Values estimated by a neural network for known or invented materials (not simulated directly):

| crystal | space group | functional | interband ε$_{2}$ at 0.75 eV |
|---|---|---|---|
| tetragonal Y$_{5}$AgAl$_{4}$ | P4/mmm | ML-r²SCAN | 22 |
| orthorhombic La$_{3}$Mg$_{2}$Ga | Cmmm | ML-r²SCAN | 34 |
| monoclinic Rh$_{4}$InAs$_{3}$ | Pm | ML-r²SCAN | 23 |
| orthorhombic Nb$_{14}$RhIr | Cmmm | ML-r²SCAN | 74 |
| cubic Ti$_{6}$GaSn | F-43m | ML-r²SCAN | 49 |
| orthorhombic Sc$_{2}$TcCu | Pmma | ML-r²SCAN | 50 |
| CaTaIrSi2 | I-4m2 | ML-r²SCAN | 23 |
| cubic LuPdGe | F-43m | ML-r2SCAN+rVV10 | 12 |
| hexagonal SrHf$_{3}$Ir$_{6}$Pt$_{6}$ | P6$_{3}$mc | ML-r²SCAN | 56 |
| Zr5Pb3Si | P63/mcm | ML-r²SCAN | 27 |
| tetragonal BaCuBiF | P4/mmm | ML-r2SCAN+rVV10 | 2.0 |
| BaPt8B4 | I4/mmm | ML-r²SCAN | 39 |
| orthorhombic Y$_{6}$Zn$_{2}$Sn$_{2}$Ir$_{5}$ | Immm | ML-r²SCAN | 42 |
| tetragonal Hf$_{2}$Nb$_{3}$Zn$_{2}$ReGe | P4/mmm | ML-r²SCAN | 43 |
| hexagonal HfZrNiSb | P-6m2 | ML-r²SCAN | 36 |
| tetragonal Mg$_{8}$Sc$_{2}$InGa | I4mm | ML-r²SCAN | 58 |